Estimates, from a fitted model

Columns: ML-estimated elastic modulus E [gigapascals]; ML-estimated Debye temperature Θ_D [kelvins]
HoPSe4: 41.4, 195
Sc2NiAl6: 163, 528
LiHTeO3: 44.1, 285
CuZnRbSe3: 35.2, 188
Ta0.97Au0.03 (space group P6_3/mmc): 194, 262
Sr2HfS1.96Te0.04Se2: 74, 248
AlCo3C3: 233, 554
MgAs12 (space group I4/mmm): 63, 265
Ti0.91Zr0.09Si: 257, 649
Cd2N: 84, 233
PO2: 43.7, 350
Ba0.92Ni4Sb7.2Sn4.8: 112, 266
praseodymium diphosphide (space group P2_1/c): 109, 345
P8.25Al2.75Co6Si6: 202, 566
K12As3P: 17.8, 197
Zn2.99Y0.01Sb0.35Bi1.65 (space group P-3m1): 40.9, 162
Hf0.91W0.09C: 451, 550
SmGa: 99, 275
Cr2AuSi: 175, 333
Zr0.63Nb0.37B2: 539, 886
Sr3CaZr4Te12: 53, 194
Lu2Co2C3: 210, 387
Pm2S3: 98, 309
Fe2Ge9Os6Rb: 185, 294